Properties predicted by machine learning for known or invented materials (not calculations):

With an ML model of a dielectric-dependent hybrid+SOC, we obtain for the interface of PbTiO3 with BaxPb1−xTiO3 (x = 0.5), pseudomorphic on Ca0.5Pb0.5HfO3(001) (remark: this method failed a lab check) a valence band offset Ev(PbTiO3) − Ev(Ba0.5Pb0.5TiO3) of 0.29 eV. Calculations on Be3Mo on amorphous SiO2 with ML-r2SCAN (remark: a learned potential made the glass) yield a work per unit area to separate the interface without relaxation of 2.18 J/m^2. Calculations on K3Hf8NpGe3N18 (space group P-1) with ML-HSE06 yield a predicted energy gap of 2.01 eV. Calculations on Ca2Ti3O8 (space group C2/m) with ML-HSE06 yield a predicted energy gap of 4.45 eV.